Estimated by a model fitted to DFT

Fd3̄m YIr₂(110) on a P2₁/m HfS₃(001) substrate
functional: ML-estimated r2SCAN+rVV10
remark: this method failed a lab check: work of separation
interface separation energy: 2.21 J/m^2

P6₂22 TaGe₂(101̄0) on a Fm3̄m Ag(100) substrate
functional: ML-estimated r2SCAN+rVV10
interface separation energy: 2.02 J/m^2

Cc Cu₂SiSe₃(010) on a Pnma MoO₃(100) substrate
functional: ML-estimated r2SCAN+rVV10
interface separation energy: 0.66 J/m^2

Fd3̄m Fe₃O₄(110) on a P6̄2m SrP(101̄0) substrate
functional: ML-estimated r2SCAN+rVV10
remark: this method failed a lab check: work of separation
interface separation energy: 2.19 J/m^2

Sr(001) on NiSi(111) (MnP structure)
functional: ML-estimated r2SCAN+rVV10
remark: this method has passed no lab check, and failed one on pairs that react
work of interfacial separation per unit area: 1.88 J/m^2

Im3̄m W(110) on a C2/m Al₂O₃(100) substrate
functional: ML-estimated r2SCAN+rVV10
remark: this method failed a lab check: work of separation
interface separation energy: 0.93 J/m^2

Fm3̄m Pt(100) on an I4/mmm Ca₄P₂O(001) substrate
functional: ML-estimated r2SCAN+rVV10
remark: this method failed a lab check: work of separation
interface separation energy: 2.51 J/m^2

P4/nmm TmOI(001) on a Cmc2₁ Sr₂Nb₂O₇(010) substrate
functional: ML-estimated r2SCAN+rVV10
interface separation energy: 0.3 J/m^2

Ni(001)/PbWO₄(001) (scheelite type) interface
functional: ML-estimated r2SCAN+rVV10
remark: this method failed a lab check: a work of adhesion's change between two substrates
work of interfacial separation per unit area: 1.34 J/m^2

Mg(0001) on ZrSi(210) (FeB structure)
functional: ML-estimated r2SCAN+rVV10
remark: this method has passed no lab check, and failed one on pairs that react
work of interfacial separation per unit area: 1.82 J/m^2

Fm3̄m LaSe(100) on a F4̄3m SiC(100) substrate
functional: ML-estimated r2SCAN+rVV10
remark: this method failed a lab check: work of separation
interface separation energy: 3.39 J/m^2

C2/m CuAl(001) on an Im3̄m Cr(100) substrate
functional: ML-estimated r2SCAN+rVV10
interface separation energy: 3.4 J/m^2

Fd-3m TiW(111) [bcc (111)] on I41md NbP(101)
functional: ML-estimated r2SCAN+rVV10
interface separation energy: 4.6 J/m^2

Fm3̄m Ac(111) on a P6₃/mmc Ta₃AlC₂(0001) substrate
functional: ML-estimated r2SCAN+rVV10
interface separation energy: 2.83 J/m^2

P4₂/mnm CrO₂(110) on a Pnma Nb₂C(201) substrate
functional: ML-estimated r2SCAN+rVV10
interface separation energy: 3.53 J/m^2

I4₁/amd Sn(110) on a P3m1 CuScS₂(112̄0) substrate
functional: ML-estimated r2SCAN+rVV10
remark: this method failed a lab check: work of separation
interface separation energy: 0.77 J/m^2

R-3m KLaO2(0001) on P4/nmm CaHCl(001)
functional: ML-estimated r2SCAN+rVV10
interface separation energy: 0.13 J/m^2

Pc Ag₂ZnSiO₄(010) on a Fm3̄m K₂SnCl₆(100) substrate
functional: ML-estimated r2SCAN+rVV10
interface separation energy: 0.4 J/m^2

P3̄1m Ta₂N(0001) on a Pm3̄m Cu₃Au(100) substrate
functional: ML-estimated r2SCAN+rVV10
interface separation energy: 4.69 J/m^2

Fm-3m Co2FeAl(111) on P-3m1 CaMg2Bi2(0001)
functional: ML-estimated r2SCAN+rVV10
remark: this method failed a lab check: work of separation
interface separation energy: 2.23 J/m^2

R3̄m Pt₃Te₄(0001) on a R3̄m SrCN₂(011̄2) substrate
functional: ML-estimated r2SCAN+rVV10
remark: this method failed a lab check: work of separation
interface separation energy: 0.34 J/m^2

I4/mcm W₅Si₃(110) on a Cmc2₁ BaMgF₄(010) substrate
functional: ML-estimated r2SCAN+rVV10
remark: this method failed a lab check: work of separation
interface separation energy: 0.58 J/m^2

Pm3̄m Ba₃SnO(110) on an Im3̄m Ta(110) substrate
functional: ML-estimated r2SCAN+rVV10
interface separation energy: 1.4 J/m^2

P6₃/mmc Co(0001) on an I4/mmm VNi₃(101) substrate
functional: ML-estimated r2SCAN+rVV10
interface separation energy: 5.05 J/m^2

Be(0001)/Bi₂O₃(1̄01) (bismite type) interface
functional: ML-estimated r2SCAN+rVV10
remark: this method failed a lab check: a work of adhesion's change between two substrates
work of interfacial separation per unit area: 1.53 J/m^2

I4/mcm Ta5Si3(110) on R-3m LiCoO2(0001)
functional: ML-estimated r2SCAN+rVV10
remark: this method failed a lab check: work of separation
interface separation energy: 1.79 J/m^2

Pm3̄m CoGa(110) on a Fm3̄m PbS(100) substrate
functional: ML-estimated r2SCAN+rVV10
remark: this method failed a lab check: work of separation
interface separation energy: 1.22 J/m^2

I41/amd WB(112) on P4/nmm BiOCl(001)
functional: ML-estimated r2SCAN+rVV10
remark: this method failed a lab check: work of separation
interface separation energy: 0.58 J/m^2

R3̄m KLaS₂(101̄4) on an I4̄2m Cu₂CdGeTe₄(001) substrate
functional: ML-estimated r2SCAN+rVV10
interface separation energy: 0.62 J/m^2

Fd3̄m LiZn(110) on a P6₃/mmc BN(0001) substrate
functional: ML-estimated r2SCAN+rVV10
remark: this method failed a lab check: work of separation
interface separation energy: 0.32 J/m^2

P6₃/mmc Ti₃SiC₂(0001) on a Fm3̄m Li₂S(111) substrate
functional: ML-estimated r2SCAN+rVV10
remark: this method failed a lab check: work of separation
interface separation energy: 0.97 J/m^2

Cu3Au(111) on MgCO3(10−14) (calcite structure)
functional: ML-estimated r2SCAN+rVV10
remark: this method failed a lab check: a work of adhesion's change between two substrates
work of interfacial separation per unit area: 0.49 J/m^2